Estimates, from a fitted model

Importantly, the ML-estimated Debye temperature of NaCdP is 273 K.